InAs/Zn0.1875Cd0.3125Mg0.5Se on CdSe(001) | ML-HSE06 with spin–orbit coupling (remark: this method failed a lab check) | electron barrier from the first layer into the second 0.87 eV
TiSiO$_4$ (titanium orthosilicate) in F$\bar{4}$3m, F-on-O substitution ($\mathrm{F_{O}}$), under the most favorable growth conditions for the defect | ML-r2SCAN with HSE06 band edges (remark: further charges may be stable) | formation energy with Fermi level in mid gap 0.70 eV
Zn$_3$(BO$_3$)As in C2/c, carriers: holes | ML-HSE06 with spin-orbit coupling where it matters, averaged at 300 K, over all directions | mean hole mass in HSE06 0.87 mₑ
LiTb$_3$GeS$_7$ in P6$_3$, (11$\bar{2}$0) face, from the bulk band edges | ML-HSE06 (remark: 4f levels left out) | ionization potential 5.25 eV
melt-quenched amorphous La$_{0.82}$Hf$_{0.12}$Ga$_{0.06}$O$_{1.56}$ | ML-r2SCAN+rVV10 (remark: a learned potential made the glass) | formation energy -3.62 eV/atom
LiLa$_3$Cr$_3$CuO$_{10}$ in P$\bar{1}$ | ML-HSE06 | electronic permittivity 5.11
cesium potassium rubidium sulfide (CsKRb$_2$S$_2$) in P1, Rb monovacancy ($\mathrm{V_{Rb}}$) | ML-r2SCAN+rVV10 with HSE06 band edges (remark: further charges may be stable) | transition level above valence band (0/-1) 1.01 eV
melt-quenched amorphous Si$_{0.83}$Al$_{0.11}$Ti$_{0.06}$O$_{1.95}$ | ML-r2SCAN (remark: a learned potential made the glass) | estimated gap with tail states 3.61 eV
Ti12In5Ru8 in Pmm2 | ML-r2SCAN (remark: without LO-TO splitting) | top optical phonon 318 cm⁻¹
amorphous Sb17As17Te66 | ML-r2SCAN with HSE06's shift (remark: a learned potential made the glass; this method failed a lab check) | estimated Tauc gap 0.58 eV
TaFeSbF$_{12}$ in P$\bar{1}$ | ML-r2SCAN and r2SCAN+rVV10 | electronic permittivity 2.28
Gd$_3$HfO$_5$N in P$\bar{1}$ | ML-r2SCAN | bulk modulus 151 GPa
LiNbO$_3$(11$\bar{2}$0) covered by AgMg(110) | ML-r2SCAN+rVV10 with HSE06 band edges | electron barrier 0.55 eV
Mo$_2$N(101) covered by Ta(110) | ML-r2SCAN+rVV10 (remark: this method failed a lab check) | work of separation 4.91 J/m²
calcium lanthanum tantalum oxide (Ca$_2$LaTaO$_6$) in Cc, O monovacancy ($\mathrm{V_{O}}$), under the most favorable growth conditions for the defect | ML-r2SCAN with HSE06 band edges (remark: further charges may be stable) | formation energy with Fermi level in mid gap -0.62 eV
Th$_5$N$_4$H$_8$ in R$\bar{3}$m | ML-DD-r2SCANH with spin-orbit coupling | estimated band gap 2.32 eV